Estimated by a model fitted to DFT

1. wurtzite AlN (P63mc), C_i–C_N center: estimated DFT-HSE06 Eb (> 0 is attractive) for neutral pair from neutral constituents 3.08 eV
2. diamond-cubic Ge (Fd-3m), P on Ge's site next to Te on Ge's site: ML-DFT-HSE06 Eb (> 0 is attractive) for (P_Ge–Te_Ge)^2+ from P_Ge^+ + Te_Ge^2+ + e⁻ -0.26 eV
3. wurtzite BeO, Li_i–V_Be center: surrogate DFT-HSE06 Eb (> 0 is attractive) for EF at the CBM 0.63 eV
4. ZB AsGa, Ga_i–Na_Ga center: ML-DFT-HSE06 Eb (> 0 is attractive) for neutral pair from neutral constituents 3.19 eV
5. BN (F-43m), Se_N–Na_B center: ML-predicted DFT-HSE06 Eb (> 0 is attractive) for (Na_B–Se_N)^+ from Na_B^0 + Se_N^+ 1.82 eV
6. wurtzite GaN (P63mc), Ti_Ga–Cu_Ga center: surrogate DFT-HSE06 Eb (> 0 is attractive) for (Cu_Ga–Ti_Ga)^+ from Cu_Ga^0 + Ti_Ga^+ 0.21 eV
7. wurtzite OZn (P63mc), N_i–Ga_Zn center: surrogate DFT-HSE06 Eb (> 0 is attractive) for (Ga_Zn–N_i)^+ from Ga_Zn^+ + N_i^0 0.13 eV
8. zinc-blende CSi, C_i–In_Si center: estimated DFT-HSE06 Eb (> 0 is attractive) for EF at the CBM 0.13 eV
9. monoclinic HfO2 (P21/c), Sr_Hf–P_Hf center: surrogate DFT-HSE06 Eb (> 0 is attractive) for (P_Hf–Sr_Hf)^- from P_Hf^+ + Sr_Hf^2- 1.3 eV
10. hexagonal La2O3 (P-3m1), F_i–Y_La center: surrogate DFT-HSE06 Eb (> 0 is attractive) for (Y_La–F_i)^0 from Y_La^0 + F_i^0 0.19 eV
11. α-quartz O2Si, Li_i–Si_O center: estimated DFT-HSE06 Eb (> 0 is attractive) for (Si_O–Li_i)^2+ from Si_O^+ + Li_i^+ -0.27 eV
12. GaInO4Zn (P2/m), Be_i–W_In center, alloy in an ordered configuration: ML-estimated DFT-HSE06 Eb (> 0 is attractive) for (W_In–Be_i)^+ from W_In^+ + Be_i^2+ + 2 e⁻ -0.25 eV
13. α-quartz GeO2, C_i–C_O center: surrogate DFT-HSE06 Eb (> 0 is attractive) for EF at midgap 3.63 eV
14. β-N4Si3 (P63/m), Na_i–Na_Si center: surrogate DFT-HSE06 Eb (> 0 is attractive) for (Na_Si–Na_i)^2- from Na_Si^3- + Na_i^+ 2.56 eV
15. zinc-blende SeZn (F-43m), F_i–As_Zn center: ML-DFT-HSE06 Eb (> 0 is attractive) for (As_Zn–F_i)^- from As_Zn^0 + F_i^- 0.25 eV
16. diamond cubic Si (Fd-3m), P_Si–C_Si center: ML-DFT-HSE06 Eb (> 0 is attractive) for (C_Si–P_Si)^+ from C_Si^0 + P_Si^+ -0.57 eV
17. monoclinic ZrO2 (P21/c), Hf on Zr's site next to interstitial Ni: surrogate DFT-HSE06 Eb (> 0 is attractive) for neutral pair from neutral constituents 0.06 eV
18. 2H-WS2 (P63/mmc), Se on S's site next to interstitial C: estimated DFT-HSE06 Eb (> 0 is attractive) for EF at the VBM 0.06 eV
19. CaF2 (Fm-3m), Sc on Ca's site next to Sc on Ca's site: ML-estimated DFT-HSE06 Eb (> 0 is attractive) for (Sc_Ca–Sc_Ca)^2- from Sc_Ca^- + Sc_Ca^- -0.12 eV
20. α-SnO (P4/nmm), Ti on Sn's site next to a vacancy of Sn: ML-predicted DFT-HSE06 Eb (> 0 is attractive) for neutral pair from neutral constituents 0.21 eV
21. β-Ga2O3 (C2/m), Zr_Ga–K_Ga center: ML-DFT-HSE06 Eb (> 0 is attractive) for (K_Ga–Zr_Ga)^+ from K_Ga^0 + Zr_Ga^+ 0.3 eV
22. N2OSi2 (Cmc21), W_Si–O_N center: ML-DFT-HSE06 Eb (> 0 is attractive) for (O_N–W_Si)^3+ from O_N^+ + W_Si^2+ -1.72 eV
23. HfO4Zr (Pc), Be_i–Y_Zr center, alloy in an ordered configuration: ML-estimated DFT-HSE06 Eb (> 0 is attractive) for neutral pair from neutral constituents 3.64 eV
24. anatase (O2Ti), Si_O–F_O center: ML-DFT-HSE06 Eb (> 0 is attractive) for (F_O–Si_O)^5+ from F_O^+ + Si_O^4+ -0.04 eV